Surrogate-model predictions

With estimated HSE06, we obtain for the Sb–Be complex (Sb_C–Be_i) in 4H-SiC a binding energy (positive if they attract) (between neutral defects) of 0.46 eV.